| formula | symmetry | system | functional | remark | result |
|---|---|---|---|---|---|
| Pm-3m LaPb3(110) on Fd-3m ZnRh2O4(100) | - | - | ML-r²SCAN+rVV10 with HSE06 band edges | this method failed a lab check | electron barrier 1.51 eV |
| Co₄Rh₅Pt | P-3m1, no. 164 | - | ML-DFT (r2SCAN) | - | plasma frequency 5.87 eV |
| NaInS₂ | R-3m, no. 166 | N on the S site (NS), at the allowed chemical potentials that minimize its formation energy | ML-r²SCAN with HSE06 band edges | further charges may be stable | formation energy with Fermi level in mid gap 2.81 eV |
| Be₂Al₂CdSn₃P₈ | P2₁/m, no. 11 | - | ML-DFT (r2SCAN) | - | formation energy -0.33 eV per atom |
| a-Sr₂₈Si₂₁.₂O₁₁.₇N₃₉.₁ | - | - | ML-r²SCAN+rVV10 | a learned potential made the glass | formation energy -1.75 eV/atom |
| Cs₂La₂Sb | R-3m, no. 166 | (01-15) slab | ML-RPBE | - | adsorption energy of S by RPBE -2.81 eV |
| Ba₂Pd₅In₄ | Fmmm, no. 69 | - | ML-DFT (r2SCAN) | - | plasma frequency 3.34 eV |
| SrCa₂WO₆ | R-3, no. 148 | (11-20) slab | ML-DFT (r2SCAN) | - | surface energy 0.92 J/m² |
| TiNi₃/SiGe(110) | - | - | ML-r²SCAN with HSE06 band edges | this method failed a lab check | electron barrier 0.63 eV |
| Sr₂Fe₂Ge₂O₉ | P-3c1, no. 165 | (01-12) slab | ML-r²SCAN+U | - | ionization energy 5.66 eV |
| Tb₆HgSe₄ | C2/m, no. 12 | - | ML-hybrid DFT (HSE06) | 4f levels left out | estimated band gap 0.00 eV |
| single-layer WSSe (Se side down) supported on RhTe₂ | - | - | ML-r²SCAN+rVV10 | - | unrelaxed work of separation 0.31 J/m² |
| HfPd₆Au | P4/nbm, no. 125 | - | ML-DFT (r2SCAN) | - | formation energy -0.51 eV per atom |
| Zn₂BiSbRh₄ | Fm-3m, no. 225 | - | ML-r²SCAN+rVV10 | - | shear modulus 34.2 GPa |
| Tb3SiSn2PdPt2 | P4mm | - | ML-DFT (r2SCAN) | - | bulk modulus 111 GPa |
| P63mc InN(10-10) on Pnma BaCeO3(010) | - | - | ML-r²SCAN+rVV10 with HSE06 band edges | - | valence offset (film less substrate) 1.05 eV |
| In₀.₅Al₀.₁₂₅Ga₀.₃₇₅As₀.₆₈₇₅P₀.₃₁₂₅/Zn₀.₀₆₂₅Cd₀.₃₇₅Mg₀.₅₆₂₅S heterojunction, coherently strained to (001)-oriented InP | - | - | ML-HSE06+SOC | this method failed a lab check | electron barrier from the first layer into the second 0.38 eV |
| LaGa | Cmcm | - | ML-DFT (r2SCAN) | - | plasma frequency 2.48 eV |
| Bi₂OSe₂ | Cmc2₁, no. 36 | - | ML-hybrid DFT (HSE06) | - | estimated band gap 1.46 eV |
| 3C-AlN | - | C on the N site (CN) | ML-r²SCAN with HSE06 band edges | further charges may be stable | transition level above valence band (+1/0) 1.03 eV |
| GaAs₁₋ₓSbₓ (x = 0.5)/InₓAl₁₋ₓSb (x = 0.1875) heterojunction, coherently strained to (001)-oriented InAs | - | - | ML-HSE06+SOC | this method failed a lab check | hole barrier from the first layer into the second 0.15 eV |
| P63/mmc Mo2GaC(0001) on I41/amd ThSiO4(110) | - | - | ML-r²SCAN+rVV10 with HSE06 band edges | this method failed a lab check | electron barrier 2.19 eV |
| BeGd₂O₄ | I4/mmm, no. 139 | - | ML-optB86b-vdW | - | formation energy -3.29 eV per atom |
| Ni/Si(100), with Mo segregation | - | - | ML-DFT (r2SCAN) | - | interface energy -0.85 J/m² |